Machine-learning estimates, not calculations

Task: estimate the ML-estimated HSE06 result for Na substituting for Ga and substitutional Re on the In site on neighbouring sites in crystalline InGaZnO4, with Ga and Zn ordered in rows (remark: shallow levels aren't counted).
Answer: E(0/-1) − E_VBM 2.74 eV

Task: estimate the ML-estimated HSE06 result for the Na_Zn-Fe_i pair in wurtzite ZnO (remark: shallow levels aren't counted).
Answer: transition level above valence band (+2/+1) 0.89 eV